Estimates from a network trained on simulations for real and hypothetical materials:

At the ML-r²SCAN level, Y6Zr7TiN12 [I4/mmm] shows an estimated bandgap of 0.00 eV.
According to ML-r²SCAN, Li6TaGa3Cu4Rh3 [F-43m, no. 216] has an estimated bandgap of 0.00 eV.
According to ML-r2SCAN+rVV10, hexagonal BN(0001) covered by LaRu2(111) (remark: this method failed a lab check) has a work of separation per unit area of 0.52 J/m^2.
According to ML-r²SCAN, FeHgPdSe4 [P1] has a ΔHf of -0.27 eV per atom.
According to ML-r²SCAN, Ra2P2Ru2PtO13 [C2/m, no. 12] (remark: without LO-TO splitting) has an ω_max(Γ) of 1010 1/cm.
At the ML-r2SCAN+rVV10 level, Ge(110) covered by Nb5Se4(110), lattice match 2 (remark: this method failed a lab check) shows a work of separation per unit area of 1.04 J/m^2.
According to ML-r2SCAN+U, ZnNiO2 [R-3m, no. 166] (300 K) has a lattice thermal conductivity κ_pure of isotopically pure material of 11.7 W/m·K.
At the ML-r2SCAN+rVV10 level, Ca6Mg2HgBr2Cl4O6 [P-1, no. 2] shows an estimated bandgap of 3.08 eV.
At the ML-r2SCAN+rVV10 with HSE06 band edges level, ScTaO4(110) on top of CsAuCl3(112) shows a barrier height for holes going from ScTaO4 to CsAuCl3 of -1.26 eV.
According to ML-r2SCAN with HSE06's shift, a-Ge34Te26Se40 (at.%) (remark: a learned potential made the glass; this method failed a lab check) has an estimated Tauc band gap of 0.92 eV.
At the ML-r2SCAN, quasi-harmonic to first order level, K8Ba6Lu6SnTe7O42 [R-3, no. 148] shows a direction-averaged linear expansion coefficient αL(300 K) computed with the r2SCAN functional of 8.6 10⁻⁶/K.
According to ML-r²SCAN, La2Co3Si [R-3m, no. 166] has a shear modulus G of 29.7 GPa.
According to ML-HSE06, amorphous As32Ga14Se45Te9 (remark: a learned potential made the glass) has an estimated bandgap without tail states of 1.91 eV.
At the ML-r2SCAN with HSE06's shift level, a-(La2O3)0.299(SiO2)0.597(MgO)0.104 (remark: a learned potential made the glass; this method failed a lab check) shows an estimated Tauc band gap of 6.24 eV.
At the ML-r²SCAN level, AgCo2Te4 [Fd-3m, no. 227] shows a shear modulus G of 22.7 GPa.
At the ML-r2SCAN+rVV10 level, Au(111) covered by LaNi2(100) (remark: this method failed a lab check) shows a work of separation per unit area of 2.79 J/m^2.